To the reader: each result here is what a machine-learned model estimates the named functional would give, not a calculation or measurement. Some random noise has been added.

At the surrogate HSE level, the pair binding energy (positive means attraction) for neutral defects for a pair made of Ni in an interstitial position and Hf in an interstitial position (Niᵢ–Hfᵢ) in diamond cubic Si is 1.0 eV.
The trapping energy (energy released when the neutral cluster binds one more neutral interstitial) for B at an interstitial site bound to a dopant-vacancy complex of composition AsV in diamond cubic Si (Fd-3m), according to surrogate HSE, is 7.0 eV.
Our surrogate HSE estimate of the binding energy (positive = bound) for neutral defects for a complex of Pd substituting for Si and the Ge vacancy in zinc blende SiGe (F4̄3m, alloy with ordered site occupancy) is about 2.0 eV.
Evaluating the total binding energy (fully separated minus clustered, neutral charge states throughout) for a monovacancy with three Te and one P substituted in its first shell in Ge with surrogate HSE gives about 8.0 eV.
The value we adopt for the surrogate HSE binding energy (positive if they attract) (between neutral defects) of bismuth on the germanium site adjacent to palladium on the germanium site in zinc-blende Si0.5Ge0.5 (atomically ordered alloy) is 1.4 eV.
The predicted total neutral-cluster binding energy for a vacancy with three C on neighbouring lattice sites in diamond cubic Si (Fd-3m), using surrogate HSE, is 1.7 eV.
The neutral-interstitial binding energy for diamond-cubic Ge (Fd-3m) containing the Ta interstitial attached to a single BV defect, according to surrogate HSE, is 4.36 eV.
Within the surrogate HSE approximation, the pair binding energy (neutral defects, energy cost of separating the pair) for a pair made of substitutional Co on the Ge site and substitutional Fe on the Si site (Co_{Ge}–Fe_{Si}) in zinc-blende SiGe (ordered alloy) takes the value 0.86 eV.
In surrogate HSE, the E_b (neutral pair from neutral constituents, positive means attraction) associated with a vacancy of Si next to Al on Si's site in zinc-blende SiGe (F-43m, an ordered alloy) is about 0.88 eV.
The surrogate HSE data give the binding energy Eb (neutral defects, isolated defects minus complex) for the Au-Cr pair (Au_Ge–Crᵢ) in zinc-blende Si₀.₅Ge₀.₅ (F4̄3m, no. 216, alloy with ordered site occupancy) as about 1.9 eV.
Within the surrogate HSE approximation, the pair binding energy (neutral pair from neutral constituents, energy cost of separating the pair) for a complex of a Be-for-Ge substitution and a Sr-for-Si substitution (Be<sub>Ge</sub>–Sr<sub>Si</sub>) in zinc-blende Si<sub>0.5</sub>Ge<sub>0.5</sub> (F-43m, modeled as an ordered alloy) takes the value about 1.9 eV.
In the surrogate HSE description of the defect in diamond cubic Si (Fd-3m) made by adding a single Zr interstitial to a vacancy with four N on neighbouring lattice sites, the attachment energy (one extra neutral interstitial joining a neutral cluster, positive if bound) is 1.21 eV.
Evaluating the interstitial detachment energy (cost of moving the added interstitial far from the cluster, all species neutral) for the PV cluster in diamond-cubic Ge (Fd-3m) after capturing interstitial N with surrogate HSE gives about 3.30 eV.
Surrogate HSE predicts the binding energy (positive if they attract) (between neutral defects) for Al on Ge's site next to W on Si's site in zinc-blende SiGe (F-43m, an ordered alloy) to be -0.5 eV.
In this work, the binding energy (positive if they attract) (between neutral defects) for the silver-fluorine pair (AgGe–FGe) in zincblende SiGe (an ordered alloy) at the surrogate HSE level is about 2.0 eV.
The surrogate HSE result for the binding energy (positive if they attract) (between neutral defects) of Br on Ge's site next to interstitial Fe in diamond-cubic Ge (Fd-3m) is 1.69 eV.
